ML estimates for possibly hypothetical materials (not calculations).

We ran ML-r2SCAN+rVV10 on a neutral Se vacancy in Be2SiSe4 (space group I-4) and found that its change of the net moment by a vacancy is 0.001 μB.
We ran ML-r2SCAN on the point defect V_C^0 in ThSnZr2C4 (space group R3m, no. 160) and found that its change of the net moment by a vacancy is 0.003 μB.
When the point defect V_Si^0 in BaAu2Si2 (space group P4/nmm, no. 129) is calculated with ML-r2SCAN, the change of the net moment by a vacancy is 0.000 μB.
We ran ML-r2SCAN on the point defect V_Ir^0 in AlTi8Ir4 (space group I4/m, no. 87) and found that its change of the net moment by a vacancy is 0.007 μB.
We ran ML-r2SCAN on the point defect V_N^0 in Ti2PbN (space group P63/mmc, no. 194) and found that its change of the net moment by a vacancy is 0.002 μB.
We ran ML-r2SCAN+rVV10 on the point defect V_W^0 in W8Te11S14 (space group P-3, no. 147) and found that its change of the net moment by a vacancy is -0.002 μB.
When the point defect V_Ga^0 in Ba2Ga3Ge (space group P-6m2, no. 187) is calculated with ML-r2SCAN+rVV10, the change of the net moment by a vacancy is -0.001 μB.
When a neutral Mn vacancy in Mn2Co2GaIn3 (space group C2/m) is calculated with ML-r2SCAN, the change of the net moment by a vacancy is 3.363 μB.